Within ML-r²SCAN, non-crystalline silicon aluminum tantalum oxide (Al/(Si+Al+Ta) = 0.14, Ta/(Si+Al+Ta) = 0.08) (remark: a learned potential made the glass) is found to have a predicted energy gap including band tails of 4.16 eV.

The (001) surface of LiTi2H2F11 in P-1 (from the bulk band edges) was studied in ML-r²SCAN, where its ionisation energy equals 10.47 eV.

Within ML-r²SCAN, the Ba3Tc–a-Al2O3 interface (remark: a learned potential made the glass; this method failed a lab check) is found to have an EWF of 3.23 eV.

Within ML-r²SCAN, the (110) facet of Sc3Ni14Ge14As9 in P422, no. 89 is found to have a vacuum work function of 4.58 eV.

TlNiInI6 in P21/c, no. 14 was studied in ML-r²SCAN+U+rVV10 (remark: without LO-TO splitting), where its maximum zone-center phonon frequency (no LO-TO splitting) equals 197 cm^-1.

ZrSi2O6 in Cc, no. 9 was studied in ML-r²SCAN, where its shear modulus equals 28.8 GPa.

non-crystalline TiScSiOx (Ti:Sc:Si = 47:38:15) was studied in ML-r²SCAN (remark: a learned potential made the glass), where its static dielectric constant ε_0 equals 19.9.

The (011) facet of RbCs2BO3 in Pnma, no. 62 was studied in ML-r²SCAN, where its γ_surf equals 0.26 J/m².

MgZn4Se5 in Cmc21 was studied in ML-r²SCAN, quasi-harmonic to first order, where its average linear CTE at room temperature (r2SCAN) equals 7.3 ppm/°C.

Na3BaEu2PSb2 in P-1, no. 2 was studied in ML-r²SCAN+rVV10, where its m_h equals 11.1 m0.

Within ML-r²SCAN, CaMg2(SO4)3 in P63/m is found to have a CBM effective mass of 0.56 m0.

Within ML-r²SCAN+rVV10, BeAlBr2F in P21/m, no. 11 is found to have a m_h of 1.04 m0.